A fitted model's guesses (not simulated directly)

| Formula | Space group | System | Theory | Remark | Result |
|---|---|---|---|---|---|
| I4/mmm WSi2(001) on Pa-3 MgSe2(110) | - | - | ML-r²SCAN+rVV10 with HSE06 band edges | this method failed a lab check | electron barrier 1.38 eV |
| β-Al₁.₅In₀.₂₅Ga₀.₂₅O₃–β-(Al₀.₆₂₅Ga₀.₃₇₅)₂O₃ heterointerface, coherently strained to (2̄01)-oriented β-Al₁.₅Ga₀.₅O₃ | - | - | an ML model of a dielectric-dependent hybrid + spin-orbit coupling | this method failed a lab check | hole barrier from the first layer into the second 0.21 eV |
| Pm-3m CsPbBr3(110) on P42/mnm SnO2(100) | - | - | ML-r²SCAN+rVV10 | this method failed a lab check | work of separation 0.57 J/m² |
| Bi3Se4Br | C2/c | at 300 K | ML-r2SCAN | - | isotopically pure lattice thermal conductivity 0.72 W/(m K) |
| RbLiGa₂Te₄S₃ | P2₁/m | - | ML-r²SCAN+rVV10 | - | bulk modulus 20.2 GPa |
| Ba₃B₂N₄ | P2₁2₁2₁ | 300 K | ML-r2SCAN | - | isotopically pure lattice thermal conductivity 0.95 W/(m K) |
| InAlP (In fraction 0.25)–In₀.₆₈₇₅Ga₀.₃₁₂₅As₀.₆₈₇₅Sb₀.₃₁₂₅ heterointerface, coherently strained to (110)-oriented GaAs | - | - | ML-HSE06 + spin-orbit coupling | this method failed a lab check | hole barrier from the first layer into the second -1.57 eV |
| TaN(110) contact to single-layer ZrS₃ | - | - | ML-r²SCAN+rVV10 with HSE06 band edges | this method failed a lab check | electron barrier -0.07 eV |
| orthorhombic Cu₈GeS₆ | - | 300 K | ML-r2SCAN | - | isotopically pure lattice thermal conductivity 0.61 W/(m K) |
| B-terminated aluminium diboride-type AlB₂(101̄4)/Nb(110) interface | - | - | ML-r²SCAN+rVV10 | this method failed a lab check | work of separation 4.16 J/m² |
| Ba₇CoCu₁₁Ni₉ intermetallic | Cm | - | ML-r2SCAN | - | plasma frequency 1.96 eV |
| Li2GaAlS4 | I-4 | neutral S vacancy, S-rich | ML-r2SCAN | - | formation energy 3.56 eV |
| Pd₈Au₂S (palladium gold sulfide) | P1̄ | - | ML-r2SCAN | - | bulk modulus 159 GPa |
| monoclinic tungsten trioxide-type WO₃(001)/Cu₃Au(111) interface | - | - | ML-r²SCAN+rVV10 with HSE06 band edges | - | electron barrier 0.27 eV |
| LaN(100)/In₂S₃(001) interface | - | - | ML-r²SCAN+rVV10 with HSE06 band edges | - | valence offset (film less substrate) 1.03 eV |
| NbRh/AlAs(110) | - | - | ML-r²SCAN with HSE06 band edges | this method failed a lab check | electron barrier 0.79 eV |